Estimates from a network trained on simulations for known or invented materials (not calculations).

La0.5Y0.5Ga0.5Lu0.5O3/LaScO3 on LaAl0.25Sc0.75O3(001) by an ML model of a dielectric-dependent hybrid+SOC (remark: this method failed a lab check) → CBO (LaScO₃ relative to La₀.₅Y₀.₅Ga₀.₅Lu₀.₅O₃) -0.47 eV
PbGeO₃–Pb₀.₅Ba₀.₅SnO₃ heterointerface, strained to NaNbO₃ (001) by an ML model of a dielectric-dependent hybrid+SOC (remark: this method failed a lab check) → CBO (Ba₀.₅Pb₀.₅SnO₃ relative to PbGeO₃) 1.71 eV
β-In0.25Ga1.75O3/β-AlIn0.25Ga0.75O3 on β-Ga2O3(010) by an ML model of a dielectric-dependent hybrid+SOC (remark: this method failed a lab check) → CBO (β-AlIn₀.₂₅Ga₀.₇₅O₃ relative to β-In₀.₂₅Ga₁.₇₅O₃) 0.86 eV
SrGeO₃–SrTiO₃ heterointerface, strained to Y₀.₅Bi₀.₅Al₀.₂₅Sc₀.₇₅O₃ (001) by an ML model of a dielectric-dependent hybrid+SOC (remark: this method failed a lab check) → CBO (SrTiO₃ relative to SrGeO₃) 1.31 eV
BaSnO₃–PbGe₀.₅Hf₀.₅O₃ heterointerface, strained to Sr₀.₅Pb₀.₅HfO₃ (001) by an ML model of a dielectric-dependent hybrid+SOC (remark: this method failed a lab check) → CBO (PbHf₀.₅Ge₀.₅O₃ relative to BaSnO₃) 1.39 eV
β-Ga₀.₇₅Al₁.₂₅O₃–β-Ga₂O₃ heterointerface, strained to β-Al₀.₅Ga₁.₅O₃ (2̄01) by an ML model of a dielectric-dependent hybrid+SOC (remark: this method failed a lab check) → CBO (β-Ga₂O₃ relative to β-Al₁.₂₅Ga₀.₇₅O₃) -1.07 eV
CaHfO₃–Sr₀.₅Ba₀.₅TiO₃ heterointerface, strained to AgNbO₃ (001) by an ML model of a dielectric-dependent hybrid+SOC (remark: this method failed a lab check) → CBO (Ba₀.₅Sr₀.₅TiO₃ relative to CaHfO₃) -2.71 eV
Ag₀.₅K₀.₅SbO₃–Ag₀.₅Na₀.₅TaO₃ heterointerface, strained to NaTaO₃ (001) by an ML model of a dielectric-dependent hybrid+SOC (remark: this method failed a lab check) → CBO (Na₀.₅Ag₀.₅TaO₃ relative to K₀.₅Ag₀.₅SbO₃) 2.34 eV
Sr₀.₅Ba₀.₅TiO₃–CaTiO₃ heterointerface, strained to SrTiO₃ (001) by an ML model of a dielectric-dependent hybrid+SOC (remark: this method failed a lab check) → CBO (CaTiO₃ relative to Ba₀.₅Sr₀.₅TiO₃) 0.26 eV
PbSnO₃–Bi₀.₅Y₀.₅ScO₃ heterointerface, strained to GdScO₃ (001) by an ML model of a dielectric-dependent hybrid+SOC (remark: this method failed a lab check) → CBO (Y₀.₅Bi₀.₅ScO₃ relative to PbSnO₃) 1.41 eV
β-Ga₂O₃–β-Ga₁.₇₅Al₀.₂₅O₃ heterointerface, strained to β-Al₁.₂₅In₀.₅Ga₀.₂₅O₃ (010) by an ML model of a dielectric-dependent hybrid+SOC (remark: this method failed a lab check) → CBO (β-Al₀.₂₅Ga₁.₇₅O₃ relative to β-Ga₂O₃) 0.24 eV
β-Ga₀.₅Al₁.₅O₃–β-AlGa₀.₇₅In₀.₂₅O₃ heterointerface, strained to β-Ga₂O₃ (010) by an ML model of a dielectric-dependent hybrid+SOC (remark: this method failed a lab check) → CBO (β-AlIn₀.₂₅Ga₀.₇₅O₃ relative to β-Al₁.₅Ga₀.₅O₃) -0.85 eV
BaTi₀.₂₅Hf₀.₇₅O₃–Pb₀.₅Ba₀.₅HfO₃ heterointerface, strained to PrScO₃ (001) by an ML model of a dielectric-dependent hybrid+SOC (remark: this method failed a lab check) → CBO (Ba₀.₅Pb₀.₅HfO₃ relative to BaHf₀.₇₅Ti₀.₂₅O₃) 0.25 eV
β-AlIn0.25Ga0.75O3/β-Al1.5In0.5O3 on β-Ga2O3(001) by an ML model of a dielectric-dependent hybrid+SOC (remark: this method failed a lab check) → CBO (β-Al₁.₅In₀.₅O₃ relative to β-AlIn₀.₂₅Ga₀.₇₅O₃) 0.27 eV
AgNbO₃–CaTi₀.₇₅Hf₀.₂₅O₃ heterointerface, strained to SrZr₀.₅Ti₀.₅O₃ (001) by an ML model of a dielectric-dependent hybrid+SOC (remark: this method failed a lab check) → CBO (CaHf₀.₂₅Ti₀.₇₅O₃ relative to AgNbO₃) 0.84 eV
β-In₀.₅Al₀.₅GaO₃–β-Ga₁.₇₅Al₀.₂₅O₃ heterointerface, strained to β-Ga₂O₃ (2̄01) by an ML model of a dielectric-dependent hybrid+SOC (remark: this method failed a lab check) → CBO (β-Al₀.₂₅Ga₁.₇₅O₃ relative to β-Al₀.₅In₀.₅GaO₃) 0.07 eV
Sr₀.₅Ca₀.₅Zr₀.₅Ti₀.₅O₃–AgTaO₃ heterointerface, strained to NaSbO₃ (001) by an ML model of a dielectric-dependent hybrid+SOC (remark: this method failed a lab check) → CBO (AgTaO₃ relative to Sr₀.₅Ca₀.₅Zr₀.₅Ti₀.₅O₃) -0.66 eV
PbTi₀.₅Sn₀.₅O₃–Sr₀.₅Ba₀.₅GeO₃ heterointerface, strained to SrZrO₃ (001) by an ML model of a dielectric-dependent hybrid+SOC (remark: this method failed a lab check) → CBO (Ba₀.₅Sr₀.₅GeO₃ relative to PbSn₀.₅Ti₀.₅O₃) -2.12 eV
La₀.₅Y₀.₅Al₀.₂₅Sc₀.₇₅O₃–SrTiO₃ heterointerface, strained to BaSn₀.₅Ti₀.₅O₃ (001) by an ML model of a dielectric-dependent hybrid+SOC (remark: this method failed a lab check) → CBO (SrTiO₃ relative to La₀.₅Y₀.₅Al₀.₂₅Sc₀.₇₅O₃) -2.60 eV
β-In₀.₅Al₁.₅O₃–β-Al₀.₇₅In₀.₅Ga₀.₇₅O₃ heterointerface, strained to β-In₀.₅Ga₁.₅O₃ (001) by an ML model of a dielectric-dependent hybrid+SOC (remark: this method failed a lab check) → CBO (β-Al₀.₇₅In₀.₅Ga₀.₇₅O₃ relative to β-Al₁.₅In₀.₅O₃) -0.67 eV
β-Ga₂O₃–β-AlGaO₃ heterointerface, strained to β-Al₁.₂₅Ga₀.₇₅O₃ (010) by an ML model of a dielectric-dependent hybrid+SOC (remark: this method failed a lab check) → CBO (β-AlGaO₃ relative to β-Ga₂O₃) 1.18 eV
β-Ga2O3/β-Al1.25In0.5Ga0.25O3 on β-AlGaO3(010) by an ML model of a dielectric-dependent hybrid+SOC (remark: this method failed a lab check) → CBO (β-Al₁.₂₅In₀.₅Ga₀.₂₅O₃ relative to β-Ga₂O₃) 0.33 eV
β-Al1.5In0.5O3/β-Al0.5In0.25Ga1.25O3 on β-Al0.75Ga1.25O3(010) by an ML model of a dielectric-dependent hybrid+SOC (remark: this method failed a lab check) → CBO (β-Al₀.₅In₀.₂₅Ga₁.₂₅O₃ relative to β-Al₁.₅In₀.₅O₃) -0.56 eV
YInO₃–KNb₀.₅Ta₀.₅O₃ heterointerface, strained to SrHf₀.₇₅Ti₀.₂₅O₃ (001) by an ML model of a dielectric-dependent hybrid+SOC (remark: this method failed a lab check) → CBO (KTa₀.₅Nb₀.₅O₃ relative to YInO₃) -1.54 eV